Machine-learning estimates, not calculations

According to surrogate r2SCAN+rVV10, tetragonal palladium sulfide (001) with a rhombohedral Ca2AsI (10-14) overlayer has a separation work of 1.2 J/m^2.